Estimated by a model fitted to DFT

We ran ML-predicted r2SCAN+rVV10 on Li(110)/MgCO3(10−14) (calcite type) (remark: this method failed a lab check: a work of adhesion's change between two substrates) and found that its interfacial work of separation is 0.7 J/m^2. When tetragonal Pd4Se(100) with an oP10-CrB4(101) overlayer is calculated with ML-predicted r2SCAN+rVV10, the interfacial work of separation is 3.7 J/m^2. We ran ML-predicted r2SCAN+rVV10 on C2221 Y3TaO7(010) on Cmc21 K2Se3(010) and found that its interfacial work of separation is 1 J/m^2. We ran ML-predicted r2SCAN+rVV10 on rhombohedral PdCoO2(01-15) with a hexagonal Ti5Si3(0001) overlayer and found that its interfacial work of separation is 4.7 J/m^2. We ran ML-predicted r2SCAN+rVV10 on monoclinic MoO2(010) with a hexagonal WN(0001) overlayer and found that its interfacial work of separation is 4.3 J/m^2. When cubic Ir3Ge7(100) with a tetragonal PdHg(111) overlayer is calculated with ML-predicted r2SCAN+rVV10, the interfacial work of separation is 2.4 J/m^2. We ran ML-predicted r2SCAN+rVV10 on CsCl-type TmTl(100) with a hexagonal Ru(0001) overlayer and found that its interfacial work of separation is 3.8 J/m^2. We ran ML-predicted r2SCAN+rVV10 on hexagonal PdTe(0001) with a cubic PtAl(111) overlayer and found that its interfacial work of separation is 3.1 J/m^2. When NiAl(110)/AlN(11−20) (wurtzite type) is calculated with ML-predicted r2SCAN+rVV10 (remark: this method failed its lab check), the interfacial work of separation is 1.7 J/m^2. We ran ML-predicted r2SCAN+rVV10 on antiperovskite Ti3InN(100) with a rhombohedral Pt2Te3(0001) overlayer and found that its interfacial work of separation is 1.7 J/m^2. We ran ML-predicted r2SCAN+rVV10 on bcc Na(111) with an orthorhombic Mo2C(101) overlayer and found that its interfacial work of separation is 1.6 J/m^2. When tetragonal SnO(001) with a CsCl-type YbIn(111) overlayer is calculated with ML-predicted r2SCAN+rVV10 (remark: this method failed a lab check: work of separation), the interfacial work of separation is 0.7 J/m^2. When half-Heusler DyNiSb(100) with a hexagonal Ru(10-10) overlayer is calculated with ML-predicted r2SCAN+rVV10 (remark: this method failed a lab check: work of separation), the interfacial work of separation is 3.4 J/m^2. When antiperovskite K3OI(100) with a tetragonal SrO2(001) overlayer is calculated with ML-predicted r2SCAN+rVV10, the interfacial work of separation is 0.6 J/m^2. When cubic RbBr(100) with an α-Pt2Si(101) overlayer is calculated with ML-predicted r2SCAN+rVV10 (remark: this method failed a lab check: work of separation), the interfacial work of separation is 0.5 J/m^2. When Pm-3m NiAl(110) on I4/mmm Pt2Si(101) is calculated with ML-predicted r2SCAN+rVV10, the interfacial work of separation is 2.8 J/m^2.